Q: What does ML-GGA-PBEsol give for LaCr2Nd2N6(100) (#139)?
A: The work function is 3.28 eV.

Task: estimate the ML-r²SCAN result for HfYPd4(110) (#123).
Answer: work function 3.93 eV

Q: What does ML-r²SCAN give for Hf3Th3Zr2O2(11-20) (#187)?
A: The work function is 3.20 eV.

Task: estimate the ML-r²SCAN result for PaTiRe2(211) (#225).
Answer: work function 3.41 eV

Q: What does ML-r²SCAN give for CsGaC9Te2(102) (#69)?
A: The work function is 3.81 eV.

Task: estimate the ML-r²SCAN result for the (103) surface of UOs2B2 (I4/mmm).
Answer: work function 4.00 eV

Task: estimate the ML-r²SCAN result for CuSi(100) (#62).
Answer: work function 4.61 eV

Q: What does ML-r²SCAN give for GaMo3N5(20-21) (#187)?
A: The work function is 4.64 eV.

Q: What does ML-r²SCAN give for the (112) surface of HfRhTe (P42/mmc)?
A: The work function is 4.05 eV.

Q: What does ML-r²SCAN give for La2Ni(100) (#227)?
A: The work function is 2.66 eV.

Task: estimate the ML-r²SCAN result for ZrTi4Ga2(010) (#65).
Answer: work function 3.40 eV

Task: estimate the ML-r²SCAN result for SmMoMnPt2(001) (#129).
Answer: work function 3.35 eV